Sr3LaIrPtAu2(103) surface [P2/m]
functional: an ML model of the study of adsorption in HSE06 (starting from r2SCAN's structures)
adsorption energy E_ads of OH calculated with the HSE06 hybrid functional: -1.58 eV

C18H14BrN [P1]
functional: ML-r2SCAN+rVV10
K0: 10.7 GPa

MgB2O4 [Pnma], B on Mg's site
functional: ML-r2SCAN with HSE06 band edges
remark: further charges may be stable
acceptor ionization energy (-/0): 5.94 eV

BiSe2 (100) contacted by PdCoO2 (01-12)
functional: ML-r2SCAN+rVV10 with HSE06 band edges
remark: this method failed a lab check
electron Schottky barrier: 0.39 eV

Be2B6S2O9 [P-3], T = 300 K
functional: ML-r2SCAN
isotopically pure lattice thermal conductivity: 30.3 W/(m·K)

Mg19NiO20 [P4/mmm]
functional: ML-r2SCAN+U
K0: 168 GPa

C2H4AgN3Se2 [P1]
functional: ML-r2SCAN+rVV10
formation energy: -0.06 eV per atom

RbCl (100)/SrMg2Bi2 (10-11) interface
functional: ML-r2SCAN+rVV10 with HSE06 band edges
valence-band edge of RbCl above that of SrMg2Bi2: -5.30 eV